# Properties predicted by machine learning for real and hypothetical materials (not first-principles results)

When Rb$_{2}$LiBiBr$_{6}$ (space group R3) is calculated with ML-r2SCAN+rVV10, the energy offset between the first and second valence bands is 0.33 eV.

We ran ML-r2SCAN+rVV10 on Si$_{2}$H$_{3}$ClOS (space group P4$_{2}$/mmc) and found that its energy offset between the first and second valence bands is 0.00 eV.

We ran ML-r2SCAN+rVV10 on Ga7Se10 (space group R32) and found that its energy offset between the first and second valence bands is 0.00 eV.

We ran ML-r2SCAN on SrCuGaO$_{5}$ (space group C2/c) and found that its energy offset between the first and second valence bands is 0.05 eV.

When Na$_{2}$PdCl$_{2}$F$_{2}$ (space group Cmce) is calculated with ML-r2SCAN, the energy offset between the first and second valence bands is 0.02 eV.

When HgZnO2 (space group Pna21) is calculated with ML-r2SCAN, the energy offset between the first and second valence bands is 0.00 eV.

When TlLiBeCl$_{4}$ (space group P2$_{1}$/m) is calculated with ML-r2SCAN+rVV10, the energy offset between the first and second valence bands is 0.02 eV.

When Si$_{12}$H$_{26}$As$_{2}$O$_{10}$ (space group P$\bar{1}$) is calculated with ML-r2SCAN+rVV10, the energy offset between the first and second valence bands is 0.14 eV.